Rough figures, taken from calculations and perturbed at random

| Formula | Space group | System | Method | Remark | Result |
|---|---|---|---|---|---|
| 3C-SiC | F-43m | nearest-neighbour pair of C substituting for Si and one B atom in place of a host Si atom | approximate HSE06 | - | E(+1/0) − E_VBM 0.31 eV |
| cubic Sc2O3 | Ia-3 | complex of an Al_Sc substitution and a Sc vacancy | approximate HSE06 | the host may rearrange around Al_Sc–v_Sc(+1) | +1/0 level, VBM-referenced 0.95 eV |
| α-Al2O3 | R-3c | Ga on the Al site next to Ga at an Al site | approximate HSE06 | - | +1/0 thermodynamic level (from VBM) 0.01 eV |
| CaF2 | Fm-3m | nearest-neighbor pair of a missing Ca atom and the Ca vacancy | approximate HSE06 | the host may rearrange around v_Ca–v_Ca(-2); v_Ca–v_Ca(-3) may not be converged | -2/-3 thermodynamic level (from VBM) 3.39 eV |
| cubic BAs | - | vacancy of As next to a vacancy of B | approximate HSE06 | v_As–v_B(-1) can rearrange into a lower defect; v_As–v_B(-2) can rearrange into a lower defect; v_As–v_B can rearrange into a lower defect | -1/-2 level, VBM-referenced 0.88 eV |
| HfZrO4 | Pc | Ga on Hf's site next to Y on Hf's site, an ordered alloy | approximate HSE06 | some electrons of Ga_Hf–Y_Hf(-4) may be the host's own; the host may rearrange around Ga_Hf–Y_Hf(-4) | -2/-4 ionization level above the VBM 6.56 eV |
| baddeleyite-type HfO2 | - | complex of C replacing an O atom and Ta at a Hf site | approximate HSE06 | the host may rearrange around C_O–Ta_Hf(+5); C_O–Ta_Hf(+5) may not be converged | (+5/+4) level measured from the valence band maximum 2.07 eV |
| hexagonal GaN | - | one Li atom in an interstitial position paired with the As-on-N substitution at nearest-neighbour distance | approximate HSE06 | - | E(+2/+1) − E_VBM 0.35 eV |
| orthorhombic Si2N2O | - | missing oxygen atom | approximate HSE06 | - | 0/-1 thermodynamic level (from VBM) 5.52 eV |
| α-quartz SiO2 | - | nearest-neighbor pair of a vacant O site and a Mg_Si substitution | approximate HSE06 | the host may rearrange around Mg_Si–v_O(+2); a lower state of Mg_Si–v_O(+2) may be missing; Mg_Si–v_O(+2) may not be converged | ε(+2/+1) − E_V 1.19 eV |
| hafnon, HfSiO4 | - | F on O's site next to F on O's site | approximate HSE06 | F_O–F_O(0) has rearranged away from the named sites; the host may rearrange around F_O–F_O(0); the host may rearrange around F_O–F_O(-2) | transition level above valence band (0/-2) 6.07 eV |
| InGaZnO4 | P2/m | missing In atom beside Zn on the Ga site, an ordered alloy | approximate HSE06 | Zn_Ga–v_In(-4) can rearrange into a lower defect; Zn_Ga–v_In(-4) may not be converged; Zn_Ga–v_In can rearrange into a lower defect | (-3/-4) level measured from the valence band maximum 1.78 eV |
| cubic In2O3 | - | Hf atom occupying an In site paired with N replacing an O atom | approximate HSE06 | - | +2/+1 charge-state transition energy above the VBM 1.47 eV |
| monoclinic ZrO2 | - | N_O-F_i pair | approximate HSE06 | N_O–F_i(+6) can rearrange into a lower defect; the host may rearrange around N_O–F_i(+6); N_O–F_i(+6) may not be converged; N_O–F_i(+4) can rearrange into a lower defect; the host may rearrange around N_O–F_i(+4); N_O–F_i can rearrange into a lower defect | transition level for +6/+4 relative to the VBM 0.3 eV |
| 2H-WS2 | P63/mmc | tungsten vacancy next to the tungsten vacancy | approximate HSE06 | v_W–v_W(-2) may not be converged; v_W–v_W(-3) may not be converged | -2/-3 level relative to the VBM 1.15 eV |
| hexagonal La2O3 | P-3m1 | Al on La's site next to a vacancy of O | approximate HSE06 | - | +1/0 level relative to the VBM 3.77 eV |